Wherever a method is named below, the value is a machine-learned estimate of what it would give, not a calculation or measurement. Some random noise has been added.

The ML-estimated r2SCAN functional places the relaxed work of separation (cost per unit area of detaching the film, with the impurity on the more favourable face) for Pd(111) deposited over an amount of Cl equivalent to 0.86 ML on orthorhombic perovskite-type SrSnO3(001) (remark: not checked against measurements) at about 0.7 J/m².
For Cd(0001) on B-ended CuAl2-type Mo2B(001) with C at a coverage of 0.20 ML between them (remark: this method has passed no lab check, and failed one on pairs that react), the relaxed film-substrate work of separation at the ML-estimated r2SCAN+rVV10 level of theory is about 1.61 J/m2.
Next is TiN(001) in contact with HfO2(111) (baddeleyite structure) across an interface containing 2.1 H atoms per square nanometre (remark: this method failed a lab check: a work of adhesion's change between two substrates), where ML-estimated r2SCAN+rVV10 puts the film-substrate work of separation (including relaxation, with the impurity remaining on the surface where it is more stable) at about 0.9 J/m2.
The table lists the ML-estimated r2SCAN interfacial work of separation (both surfaces relaxed, impurity retained by the one that binds it more strongly) for a layer of Au(001) on a substrate of β-YF3-type YF3(111) with Cr at 0.93 monolayer coverage sandwiched between them (remark: not checked against measurements) as 0.8 J/m2.
Property: work of separation (relaxed, with the impurity staying on whichever surface gives the lower energy); system: Pt3Sn(111) deposited over C at an areal density of 5.6 nm^-2 on Pd-ended PdCoO2(0001) (delafossite structure) (remark: this method has passed no lab check, and failed one on pairs that react); ML-estimated r2SCAN+rVV10 value: 3.8 J/m².
The ML-estimated r2SCAN functional places the work of separation (relaxed separated slabs minus the joined interface, per unit area, with the impurity on its preferred side) for Pt3Sn(111) deposited over 5.0e14 atoms/cm² of S on Y2Si2O7(110) (thortveitite structure) (remark: not checked against measurements) at 0.24 J/m².
Next is Pt(111) on B-ended TiB2(0001) (aluminium diboride structure) with B at an areal density of 5.4 nm^-2 between them (remark: this method has passed no lab check, and failed one on pairs that react), where ML-estimated r2SCAN+rVV10 puts the work of separation after relaxation at 3.9 J/m2.
Property: work of separation (relaxed, with the impurity staying on whichever surface gives the lower energy); system: Nb(110) on rock salt-type LiF(110) with O impurities at 4.5e14 cm⁻² where the two meet (remark: this method failed a lab check: a work of adhesion's change between two substrates); ML-estimated r2SCAN+rVV10 value: about 1.0 J/m².
If you need the separation energy per unit area (after relaxation, impurity kept on the side that minimizes the energy) for antifluorite-type Li2O(110) coated with NiAl(110), with S impurities at 1.4e15 cm⁻² at the boundary (remark: not checked against measurements), ML-estimated r2SCAN gives 0.4 J/m².
Going by ML-estimated r2SCAN, the work of adhesion (energy per area to part the interface into relaxed surfaces, leaving the impurity where the energy is lower) for the CuPd(110)/RuO2(100) (rutile structure) boundary decorated with 11.3 atoms of H per square nanometre (remark: not checked against measurements) should be 1.3 J/m².
The short answer is that the ML-estimated r2SCAN+rVV10 relaxed work of separation (cost per unit area of detaching the film, with the impurity on the more favourable face) for Sc(0001) in contact with CrB-type VB(111) across an interface containing a sheet density of 5.7e14 Cl atoms per cm² (remark: this method has passed no lab check, and failed one on pairs that react) is about 2.49 J/m2.
Modelling the Sb(0001)-on-SrF2(111) (fluorite structure) interface carrying H at a coverage of 1.12 ML (remark: not checked against measurements) with ML-estimated r2SCAN, one finds that the work of separation after relaxation is about 0.1 J/m2.
Evaluating the work of separation for Ti(0001) on HfC(001) (rock salt structure) with P at a coverage of 1/2 ML where the two meet (remark: this method has passed no lab check, and failed one on pairs that react) with ML-estimated r2SCAN+rVV10 gives about 2.3 J/m2.
Method: ML-estimated r2SCAN; property: work of separation (relaxed, with the impurity staying on whichever surface gives the lower energy); structure: the Sb(0001)-on-W2C(111) (ζ-Fe2N structure) interface carrying 11.5 atoms/nm² of B (remark: not checked against measurements); value: 0.2 J/m2.
When MnP-type NiSi(111) coated with Bi(0001), with 8.8e14 Si atoms per square centimetre at the boundary (remark: not checked against measurements) is treated with ML-estimated r2SCAN, the relaxed separation energy per unit area is 0.73 J/m².
At the ML-estimated r2SCAN+rVV10 level, the relaxed separation work for an overlayer of Sn(100) on corundum-type Al2O3(0001) with 6.0e14 C atoms per square centimetre at the buried interface (remark: this method failed a lab check: a work of adhesion's change between two substrates) is 0.71 J/m².
System: a layer of Na(110) on a substrate of N-ended ε-TaN-type TaN(11-21) with 1.4e15 F atoms per square centimetre sandwiched between them (remark: this method has passed no lab check, and failed one on pairs that react); functional: ML-estimated r2SCAN+rVV10; work of separation (relaxed, with the impurity staying on whichever surface gives the lower energy): 1.1 J/m2.
